ML-r2SCAN+rVV10 predicts that amorphous Ge17Sn18S43Te22 (remark: a learned potential made the glass) has an elastic modulus of 22 GPa.

ML-r2SCAN+D3 predicts that amorphous aluminum-germanium-arsenic-selenium (14 at.% Al, 12 at.% Ge, 9 at.% As and 65 at.% Se) (remark: a learned potential made the glass) has an estimated band gap Eg excluding band-tail states of 1.8 eV.